Estimates from a network trained on simulations for materials that may not exist (not calculations)

Q: What does ML-r2SCAN give for a (10-17)-oriented surface of Ir2SnSb2 (space group P6_3/mmc, hexagonal)?
A: The surface energy is 1.00 J/m².

Task: estimate the ML-r2SCAN result for amorphous Hf87Mg7Fe6 oxide (remark: a learned potential made the glass).
Answer: static dielectric constant 18.9